Estimates, from a fitted model

Columns: ML-estimated polycrystalline Young's modulus [GPa]; ML-estimated Debye θ [K]
TaAlWC₃ 420, 556
ErSn₁.₆Ge₀.₄ 100, 239
SiMo₅As₂ (No. 140) 280, 429
DyTi0.05Al1.95 140, 396
NiNbCo₂Sb₂ 170, 332
P₅Ni₄Fe 220, 477
Ba0.42Ni4Sb11.33Sn0.67 110, 260
P₂S 24, 237
Hf₀.₇Zr₀.₃B₂ 536, 753
Hf₄ZrSO₄ 260, 384
MnZnPt 130, 270
Ti₀.₂W₀.₈C 572, 648
Li₁₅CoSb₃O₁₆ 140, 607
Mo₀.₃V₀.₇Mg₂ 100, 368
EuVO₃ (No. 221) 240, 529
HfNbTaLaZrC₅ 340, 497
In₃Cu₂ 74, 226
HfNbTaIrYC₅ 330, 472
Ba2Li0.8Na0.2ReO6 120, 340
In₀.₉₆Hg₀.₀₄ 21, 121
Ni₂.₈₈Pt₀.₁₂In₂Se₂ 90, 237
GaCoNi 180, 372
Ba3Zn2Ge3Te3O17 80, 308
Ti₄HfC₄As (No. 225) 340, 620